ML-r²SCAN predicts that orthorhombic Gd2 Nb1 O7 Sc1 (Cmcm) (300 K) has a lattice thermal conductivity κl in the c direction of 2.85 W m-1 K-1.

ML-r²SCAN+rVV10 predicts that rhombohedral I3 In1 (R-3) (300 K) has a lattice thermal conductivity κl in the c direction of 0.46 W m-1 K-1.

ML-r²SCAN+rVV10 predicts that defect stannite HgGa2S4 (300 K) has a lattice thermal conductivity κl in the c direction of 2.05 W m-1 K-1.

ML-r²SCAN+rVV10 gives hexagonal Br1 In1 Te1 (P6_3mc) (300 K) a lattice thermal conductivity κl in the c direction of 0.52 W m-1 K-1.

ML-r²SCAN+rVV10 predicts that tetragonal Hg1 Sc1 Sn1 Te4 Zn1 (I-4) (300 K) has a lattice thermal conductivity κl in the c direction of 0.52 W m-1 K-1.

ML-r²SCAN+U predicts that monoclinic Cr1 Cs1 O6 U1 (P2_1/c) (300 K) has a lattice thermal conductivity κl in the c direction of 0.92 W m-1 K-1.

ML-r²SCAN gives monoclinic Ga4 Ge3 O12 (C2/m) (300 K) a lattice thermal conductivity κl in the c direction of 12.3 W m-1 K-1.

ML-r²SCAN predicts that orthorhombic Ba1 O6 Ta2 (Pnma) (300 K) has a lattice thermal conductivity κl in the c direction of 2.96 W m-1 K-1.

ML-r²SCAN+rVV10 predicts that monoclinic Ba1 I1 Se1 (C2/m) (300 K) has a lattice thermal conductivity κl in the c direction of 0.85 W m-1 K-1.

ML-r²SCAN+U gives monoclinic O12 P3 Rh1 Sc2 (C2) (300 K) a lattice thermal conductivity κl in the c direction of 3.22 W m-1 K-1.

ML-r²SCAN predicts that Sr2PrNbO6 (P21/c) (at 300 K) has a lattice thermal conductivity κl in the c direction of 1.90 W m-1 K-1.

ML-r²SCAN+U+rVV10 gives orthorhombic Br6 Cd1 Mn2 (Fdd2) (300 K) a lattice thermal conductivity κl in the c direction of 0.65 W m-1 K-1.

ML-r²SCAN+rVV10 gives rhombohedral F1 Ir1 O1 (R3m) (300 K) a lattice thermal conductivity κl in the c direction of 4.1 W m-1 K-1.

ML-r²SCAN+U predicts that monoclinic Cr1 Li1 O8 W2 (C2/c) (300 K) has a lattice thermal conductivity κl in the c direction of 6.8 W m-1 K-1.

ML-r²SCAN+U predicts that trigonal O6 Sm1 Te1 V1 (P-31c) (300 K) has a lattice thermal conductivity κl in the c direction of 3.7 W m-1 K-1.

ML-r²SCAN predicts that orthorhombic Cr1 Mg1 O4 (Cmcm) (300 K) has a lattice thermal conductivity κl in the c direction of 8.3 W m-1 K-1.

ML-r²SCAN predicts that orthorhombic Ni1 O3 Se1 (Pnma) (300 K) has a lattice thermal conductivity κl in the c direction of 6.6 W m-1 K-1.

ML-r²SCAN predicts that NiGe(AsO4)2 (C2/m) (at 300 K) has a lattice thermal conductivity κl in the c direction of 11.9 W m-1 K-1.

ML-r²SCAN gives La3Zr2PaSeS10 (Ama2) (at 300 K) a lattice thermal conductivity κl in the c direction of 1.46 W m-1 K-1.

ML-r²SCAN predicts that monoclinic Al2 O7 Si1 Sr2 (P2_1) (300 K) has a lattice thermal conductivity κl in the c direction of 4.2 W m-1 K-1.

ML-r²SCAN predicts that SrMg4GeB36 (Pnma) (at 300 K) has a lattice thermal conductivity κl in the c direction of 10.3 W m-1 K-1.

ML-r²SCAN predicts that Ra5Nb4O15 (P-3m1) (at 300 K) has a lattice thermal conductivity κl in the c direction of 1.69 W m-1 K-1.

ML-r²SCAN+U gives tetragonal Cr3 O12 P2 S1 (I4_1/a) (300 K) a lattice thermal conductivity κl in the c direction of 6.9 W m-1 K-1.

ML-r²SCAN+rVV10 gives rhombohedral Cs2 Lu1 S4 Sc1 (R-3m) (300 K) a lattice thermal conductivity κl in the c direction of 2.19 W m-1 K-1.